Machine-learning estimates, not calculations

Compound	Symmetry	System	Functional	Remark	Result
rhombohedral LaAlO3	-	single Ti atom replacing Al next to a single H interstitial	estimated HSE06	-	binding energy (positive if they attract) (Ti_Al(0) + H_i(-1) → Ti_Al–H_i(-1)) 0.46 eV
alpha-SnO	P4/nmm	single C interstitial and a single Te atom replacing O on neighbouring sites	ML-estimated HSE06	-	binding energy in the neutral charge state 0.23 eV
alpha-quartz GeO2	P3121	interstitial Na beside Hf in place of one Ge atom	surrogate HSE06	-	binding energy for all-neutral constituents 0.28 eV
cubic BAs	F-43m	extra B atom between lattice sites paired with Cl occupying one As site at nearest-neighbour distance	ML-HSE06	shallow levels aren't counted	ε(0/-1) − E_V 1.65 eV
YF3	Pnma	-2 state of S on interstitial sites, orthorhombic	estimated r2SCAN	-	diffusion barrier 1.11 eV
wurtzite GaN	P63mc	O on N's site next to interstitial Na	ML-predicted HSE06	shallow levels aren't counted	+2/0 level, VBM-referenced 3.04 eV
rutile TiO2	-	F on O's site next to Te on O's site	estimated HSE06	-	pair binding energy (F_O(0) + Te_O(0) → F_O–Te_O(0)) 0.2 eV
diamond-cubic Ge	-	vacancy of Ge next to interstitial C	estimated HSE06	shallow levels aren't counted	transition level above valence band (+1/0) 0.07 eV